ML-r²SCAN predicts that NbCoSb₂ (niobium cobalt antimonide) [Pnma] has a bulk resistivity at room temperature of 74 μΩ cm.

ML-r²SCAN gives the Al-La compound AlLa₂ [Cmmm] a bulk resistivity at room temperature of 101 μΩ cm.

ML-r²SCAN gives La₆Si₁₀Ge [I4/mmm] a bulk resistivity at room temperature of 80 μΩ cm.

ML-GGA-PBEsol predicts that the V-Pd compound VPd [Pnma] has a bulk resistivity at room temperature of 56 μΩ cm.